Estimates for ideal, clean interfaces

1. orthorhombic CoB(001)/Cu3Au-type HfIr3(100) interface: ML-estimated r2SCAN+rVV10 separation work 4.9 J/m^2
2. Pm-3m LaPb3(100) on Fm-3m Li2Te(110): ML-estimated r2SCAN+rVV10 (remark: this method failed a lab check: work of separation) separation work 0.55 J/m^2
3. face-centered cubic Au(111)/cubic FeNi3(111) interface: ML-estimated r2SCAN+rVV10 separation work 3.12 J/m^2
4. tetragonal Pt2Si(112)/monoclinic MgMoO4(110) interface: ML-estimated r2SCAN+rVV10 (remark: this method failed a lab check: work of separation) separation work 0.44 J/m^2